Neural-network predictions for real and hypothetical materials:

hexagonal ZrB2(0001) on cubic VFeSb(110); ML-r2SCAN+rVV10 with HSE06 band edges (remark: this method failed a lab check); n-type Schottky barrier height 0.65 eV
CsCl-type HoRh(110) on L-Mg2NF(001); ML-r2SCAN+rVV10 with HSE06 band edges (remark: this method failed a lab check; 4f levels left out); n-type Schottky barrier height 1.28 eV
tetragonal Y2BiO2(103) on antifluorite Na2O(111); ML-r2SCAN+rVV10 with HSE06 band edges (remark: this method failed a lab check); n-type Schottky barrier height 1.19 eV
cubic Co2MnSi(110) on tetragonal WO3(001); ML-r2SCAN+rVV10 with HSE06 band edges (remark: this method failed a lab check); n-type Schottky barrier height -0.73 eV
TiAl3-type NbGa3(112) on rhombohedral LaCuO2(11-20); ML-r2SCAN+rVV10 with HSE06 band edges (remark: this method failed a lab check); n-type Schottky barrier height 1.42 eV
C2/m NbTe2(20-1) on Fm-3m LiCl(100); ML-r2SCAN+rVV10 with HSE06 band edges (remark: this method failed a lab check); n-type Schottky barrier height 4.77 eV
delafossite PtCoO2(11-20) on cubic BAs(100); ML-r2SCAN+rVV10 with HSE06 band edges (remark: this method failed a lab check); n-type Schottky barrier height 1.50 eV
Cmcm ZrSi2(001) on Aea2 Si2CN4(100); ML-r2SCAN+rVV10 with HSE06 band edges (remark: this method failed a lab check); n-type Schottky barrier height 3.05 eV
body-centered cubic Li(110) on trigonal CuScS2(11-20); ML-r2SCAN+rVV10 with HSE06 band edges (remark: this method failed a lab check); n-type Schottky barrier height 0.31 eV
B2 SmRh(110) on orthorhombic LaGaO3(100); ML-r2SCAN+rVV10 with HSE06 band edges (remark: this method failed a lab check; 4f levels left out); n-type Schottky barrier height 1.55 eV
face-centered cubic Pt(100) on cubic CaO(100); ML-r2SCAN+rVV10 with HSE06 band edges (remark: this method failed a lab check); n-type Schottky barrier height 2.88 eV
orthorhombic PdGe(101) on orthorhombic PbO(100); ML-r2SCAN+rVV10 with HSE06 band edges (remark: this method failed a lab check); n-type Schottky barrier height 1.09 eV
cubic NiAl(110) on wurtz-stannite Cu2MgSiSe4(110); ML-r2SCAN+rVV10 with HSE06 band edges (remark: this method failed a lab check); n-type Schottky barrier height 1.11 eV
monoclinic Ni3Sn4(20-1) on cation-ordered rock-salt Li3NbO4(100); ML-r2SCAN+rVV10 with HSE06 band edges (remark: this method failed a lab check); n-type Schottky barrier height 1.37 eV
P-62m TaN(11-20) on Fm-3m GeTe(110); ML-r2SCAN+rVV10 with HSE06 band edges (remark: this method failed a lab check); n-type Schottky barrier height 0.52 eV
hexagonal Nb2AlC(0001) on cubic HfO2(110), coincidence cell 2; ML-r2SCAN+rVV10 with HSE06 band edges (remark: this method failed a lab check); n-type Schottky barrier height 1.12 eV